At the ML-r2SCAN+rVV10 with HSE06 band edges level, a Ti(Al) center in AgMg2AlSe4 (I-42m, no. 121) (remark: further charges may be stable) shows a transition level ε(−/0) measured from the VBM of 2.87 eV.